Estimated by a model fitted to DFT

Calculations on Pbam Ru5Si3(100) on P63/mmc Tc(10-11) with ML-predicted r²SCAN+rVV10 yield an interfacial work of separation of 5.21 J/m^2.
With ML-predicted r²SCAN+rVV10, we obtain for a cubic HfC (100)/cubic GeTe (110) junction (remark: this method failed a lab check: work of separation) an interfacial work of separation of 1.05 J/m^2.
Calculations on Pm-3m TmIn3(110) on F-43m GaP(110) with ML-predicted r²SCAN+rVV10 (remark: this method failed a lab check: work of separation) yield an interfacial work of separation of 1.38 J/m^2.
With ML-predicted r²SCAN+rVV10, we obtain for the BaO (110) (rock salt structure)–W (110) interface (remark: this method failed a lab check: a work of adhesion's change between two substrates) an interfacial work of separation of 1.61 J/m^2.
With ML-predicted r²SCAN+rVV10, we obtain for a cubic PrH2 (111)/ζ-Fe2N-type W2C (101) junction an interfacial work of separation of 2.93 J/m^2.
With ML-predicted r²SCAN+rVV10, we obtain for an orthorhombic Ni3B (001)/hexagonal Tm (10-11) junction an interfacial work of separation of 4.29 J/m^2.
Calculations on a cubic LuPd (100)/hexagonal Nb3Te4 (10-10) junction with ML-predicted r²SCAN+rVV10 yield an interfacial work of separation of 1.98 J/m^2.
With ML-predicted r²SCAN+rVV10, we obtain for an α-Tl (0001)/orthorhombic Mg2SiO4 (100) junction (remark: this method failed a lab check: work of separation) an interfacial work of separation of 0.64 J/m^2.
With ML-predicted r²SCAN+rVV10, we obtain for a tetragonal Nb4O5 (100)/bct In (110) junction an interfacial work of separation of 2.04 J/m^2.
With ML-predicted r²SCAN+rVV10, we obtain for the Cu2O (111) (cuprite structure)–CuPd (110) interface (remark: this method failed a lab check: a work of adhesion's change between two substrates) an interfacial work of separation of 2.17 J/m^2.
With ML-predicted r²SCAN+rVV10, we obtain for the Ni2B (112) (CuAl2 structure)–Cu (001) interface (remark: this method has passed no lab check, and failed one on pairs that react) an interfacial work of separation of 3.72 J/m^2.
With ML-predicted r²SCAN+rVV10, we obtain for Pt(001) on VB(111) (CrB structure) (remark: this method has passed no lab check, and failed one on pairs that react) an interfacial work of separation of 4.92 J/m^2.
With ML-predicted r²SCAN+rVV10, we obtain for a rhombohedral NiS (11-20)/face-centered cubic Au (110) junction an interfacial work of separation of 1.44 J/m^2.
With ML-predicted r²SCAN+rVV10, we obtain for a B2 TmTl (110)/orthorhombic Ru2Si (100) junction an interfacial work of separation of 3.65 J/m^2.
With ML-predicted r²SCAN+rVV10, we obtain for Pm-3m LuPd(110) on P63mc CdBr2(0001) [4H polytype] (remark: this method failed a lab check: work of separation) an interfacial work of separation of 0.59 J/m^2.
Calculations on a cubic Fe (111)/α-Ti2Se (100) junction with ML-predicted r²SCAN+rVV10 yield an interfacial work of separation of 3.82 J/m^2.
Calculations on a cubic FeRh (100)/orthorhombic CaBr2 (100) junction with ML-predicted r²SCAN+rVV10 (remark: this method failed a lab check: work of separation) yield an interfacial work of separation of 0.52 J/m^2.
With ML-predicted r²SCAN+rVV10, we obtain for a cubic MgAu (100)/tetragonal HgCdTe2 (001) [zincblende (100)] junction (remark: this method failed a lab check: work of separation) an interfacial work of separation of 1.22 J/m^2.
With ML-predicted r²SCAN+rVV10, we obtain for a cubic Laves phase NdMg2 (100)/cubic GaSb (100) junction (remark: this method failed a lab check: work of separation) an interfacial work of separation of 2.33 J/m^2.
Calculations on P42/mnm RuO2(110) on Im-3m Na(100) with ML-predicted r²SCAN+rVV10 yield an interfacial work of separation of 2.12 J/m^2.
Calculations on a delafossite PtCoO2 (0001)/β-Co (110) junction with ML-predicted r²SCAN+rVV10 yield an interfacial work of separation of 5.51 J/m^2.
With ML-predicted r²SCAN+rVV10, we obtain for Pm-3m LuMg(110) on Im-3m W(100) an interfacial work of separation of 4.23 J/m^2.
With ML-predicted r²SCAN+rVV10, we obtain for Fm-3m AcH2(111) on P3121 GeO2(10-10) (remark: this method failed a lab check: work of separation) an interfacial work of separation of 3.58 J/m^2.
Calculations on a hexagonal Zr3Al3C5 (0001)/β-Co (111) junction with ML-predicted r²SCAN+rVV10 yield an interfacial work of separation of 3.44 J/m^2.
Calculations on a CrB-type NiB (010)/CsCl-type TiRe (100) junction with ML-predicted r²SCAN+rVV10 yield an interfacial work of separation of 4.38 J/m^2.
Calculations on Fm-3m Cu(111) on P-4m2 HgCdTe2(001) [zincblende (100)] with ML-predicted r²SCAN+rVV10 (remark: this method failed a lab check: work of separation) yield an interfacial work of separation of 1.1 J/m^2.
Calculations on an orthorhombic Ca2Sn (100)/trigonal CdAs2O6 (10-12) junction with ML-predicted r²SCAN+rVV10 yield an interfacial work of separation of 2.79 J/m^2.
Calculations on a cubic MgAu (111)/orthorhombic SrSn (111) junction with ML-predicted r²SCAN+rVV10 yield an interfacial work of separation of 1.51 J/m^2.
With ML-predicted r²SCAN+rVV10, we obtain for Cmcm YSi(010) on P42/mnm Ti2N(210) an interfacial work of separation of 2.4 J/m^2.
Calculations on a tetragonal CuAl2 (110)/triclinic Fe3Al2Si3 (001) junction with ML-predicted r²SCAN+rVV10 (remark: this method failed a lab check: work of separation) yield an interfacial work of separation of 3.35 J/m^2.
With ML-predicted r²SCAN+rVV10, we obtain for a cubic SrTl (111)/cubic AuZn (100) junction an interfacial work of separation of 1.99 J/m^2.
Calculations on I-4 Ni3P(110) on R-3m Bi2Te2Se(0001) with ML-predicted r²SCAN+rVV10 (remark: this method failed a lab check: work of separation) yield an interfacial work of separation of 0.84 J/m^2.